amorphous 59.2SiO2·27.5Al2O3·13.4Y2O3 was studied in ML-r2SCAN (remark: a learned potential made the glass), where its estimated electronic gap counting tail states equals 4.56 eV.

Within ML-HSE06, amorphous Ge3Si13Te84 (remark: a learned potential made the glass) is found to have an estimated band gap excluding tail states of 1.35 eV.

Within ML-r2SCAN, amorphous Si0.58Ti0.42O1.333N0.444 (remark: a learned potential made the glass) is found to have an estimated electronic gap counting tail states of 2.05 eV.

amorphous 65.8SiO2·27.5Ta2O5·6.7Y2O3 was studied in ML-r2SCAN (remark: a learned potential made the glass), where its estimated electronic gap counting tail states equals 3.95 eV.

Within ML-r2SCAN, amorphous Si0.81Al0.1Y0.09O1.033N0.581 (remark: a learned potential made the glass) is found to have an estimated electronic gap counting tail states of 3.57 eV.

amorphous Si10S90 (at.%) was studied in ML-HSE06 (remark: a learned potential made the glass), where its estimated band gap excluding tail states equals 3.41 eV.

Within ML-r2SCAN+D3, amorphous Ge7Si16Se77 (remark: a learned potential made the glass) is found to have an estimated band gap excluding tail states of 1.91 eV.

amorphous La58Al36Sb6 oxide was studied in ML-HSE06 (remark: a learned potential made the glass), where its estimated electronic gap counting tail states equals 4.92 eV.